Neural-network predictions (not calculations):

Task: estimate the ML-r²SCAN result for Mg13PbLi2Se16 (space group No. 121).
Answer: predicted bandgap energy 1.10 eV

Task: estimate the ML-r2SCAN+rVV10 result for Sn15H13NO (space group No. 9).
Answer: bulk modulus K 17.9 GPa

Task: estimate the ML-r2SCAN+rVV10 with HSE06 band edges result for a HfTe3 (10-1) contact to tetragonal GeO2 (110), fit 2 (remark: this method failed a lab check).
Answer: electron barrier height 0.07 eV

Task: estimate the ML-GGA-PBEsol result for Sc4GeAs3 (space group Cmmm).
Answer: shear modulus 47.1 GPa

Q: What does ML-r2SCAN+U give for MgHf4P6O24 (space group No. 148)?
A: The hole effective mass mh* is 11.8 mₑ.

Q: What does ML-r²SCAN give for the amorphous SiO2/HfO2 interface modified by an oxide layer of 75 at.% Sc and 25 at.% Sn on a cation basis (remark: a learned potential made the glass; this method failed a lab check; the HfO2 is largely crystalline)?
A: The ΔVt is -0.148 V.

Q: What does ML-r2SCAN+rVV10 give for the K3AuO (110)/triclinic HfZrO4 (001) [baddeleyite (001)] interface, fit 2 (remark: this method failed a lab check)?
A: The ideal work of separation is 0.96 J m⁻².

Q: What does ML-r2SCAN with HSE06's shift give for a-GeSiTeSe (atomic ratio Ge:Si:Te:Se = 23:9:14:54) (remark: a learned potential made the glass; this method failed a lab check)?
A: The predicted optical band gap (Tauc) is 1.26 eV.

Task: estimate the ML-r²SCAN result for the (11-20) surface of Mo3Al2Si4 (space group P6/mmm).
Answer: γ_surf 2.00 J m⁻²

Task: estimate the ML-r²SCAN result for a-Al–Ti–Y–O–N (23.9 at.% Al, 14 at.% Ti, 3.3 at.% Y, 38.8 at.% O and 20 at.% N) (remark: a learned potential made the glass).
Answer: εs 16.7

Task: estimate the ML-r2SCAN+rVV10 with HSE06 band edges result for the ML Bi2Se3/TaC (100) interface (remark: this method failed a lab check).
Answer: electron barrier height -0.89 eV

Q: What does ML-r2SCAN+rVV10 give for ZnAgPSe4 (space group No. 82)?
A: The heat of formation is -0.30 eV/atom.

Task: estimate the ML-r²SCAN result for Li2SrPH (space group Cmcm).
Answer: hole effective mass mh* 0.58 mₑ

Task: estimate the ML-r²SCAN result for amorphous Y55Hf45 oxide (remark: a learned potential made the glass).
Answer: εs 19.1

Task: estimate the ML-DD-RSH-CAM result for Be_Ga in GaN (space group No. 186) (remark: further charges may be stable).
Answer: acceptor level (0/−) above Ev 0.79 eV

Q: What does ML-r²SCAN give for NiMnY2Ge4 (space group No. 38)?
A: The shear modulus is 45.7 GPa.

Task: estimate the ML-r²SCAN result for LaO4N (space group No. 155).
Answer: shear modulus 27.0 GPa

Task: estimate the ML-HSE result for Rb2Ge3Se4 (space group No. 69).
Answer: predicted bandgap energy 1.76 eV

Q: What does ML-r2SCAN with HSE06 band edges give for Cl on O's site in Ca7Cu8NiO16 (space group I41/amd) (in the growth that favours it most) (remark: further charges may be stable)?
A: The defect formation enthalpy with the Fermi energy at midgap is 2.09 eV.

Task: estimate the ML-r2SCAN+rVV10 result for the (131) surface of YRu3Si2 (space group Cccm).
Answer: γ_surf 2.19 J m⁻²

Task: estimate the ML-r²SCAN result for phosphorus in aluminum at 700 K.
Answer: ΔG_seg (bulk → GB) -0.57 eV

Task: estimate the ML-r²SCAN result for TiCuNiMg (space group No. 216).
Answer: free-carrier plasma frequency 4.46 eV

Task: estimate the ML-r²SCAN result for Y5Ge3C (space group No. 193).
Answer: ρ(300 K) 206 micro-ohm cm

Q: What does ML-r2SCAN with HSE06's shift give for amorphous Si86P8Zr6 oxide (remark: a learned potential made the glass; this method failed a lab check)?
A: The predicted optical band gap (Tauc) is 6.39 eV.

Task: estimate the ML-HSE06 + SOC result for the junction between Ge and SiGe (Ge fraction 0.21875), coherently strained to (001)-oriented Si0.6875Ge0.3125 (remark: this method failed a lab check).
Answer: ΔEv (Ge relative to Si0.78125Ge0.21875) 0.79 eV

Task: estimate the ML-r2SCAN+rVV10 result for V2AlBiSe6 (space group No. 11).
Answer: predicted bandgap energy 0.09 eV

Task: estimate the ML-r2SCAN+rVV10 with HSE06 band edges result for the ML SnSe/Pt (110) interface (remark: this method failed a lab check).
Answer: electron barrier height 0.68 eV

Q: What does ML-r2SCAN with HSE06 band edges give for the Ca3Au/F-terminated diamond (110) interface (remark: this method failed a lab check)?
A: The electron barrier height is 0.66 eV.

Task: estimate the ML-r2SCAN+rVV10 result for the tetragonal HfO2 (101)/CsS (101) interface, fit 2 (remark: this method failed a lab check).
Answer: ideal work of separation 0.47 J m⁻²

Q: What does ML-r2SCAN+U and HSE06 give for Mo2TaTlO8 (space group No. 62)?
A: The ε(0) is 19.8.

Task: estimate the ML-r2SCAN+rVV10 result for amorphous W69Ca31 oxynitride with 45% N (remark: a learned potential made the glass).
Answer: formation energy relative to the pure elements -1.86 eV/atom

Task: estimate the ML-r2SCAN+U result for NiYO2 (space group No. 11).
Answer: bulk modulus K 122 GPa